C8H22In2F2N2O8Bi2 (P-1) by ML-r2SCAN+rVV10 shifted to the HSE06 gap → refractive index at 589 nm 1.75
Tl2HgCdI4 (C2/m) by ML-r2SCAN+rVV10 shifted to the HSE06 gap → refractive index at 589 nm 2.82
PbTeSe2 (P1) by ML-r2SCAN+rVV10 shifted to the HSE06 gap → refractive index at 589 nm 4.86
Hg3CaF8 (Cmce) by ML-r2SCAN shifted to the HSE06 gap with spin–orbit coupling → refractive index at 589 nm 1.72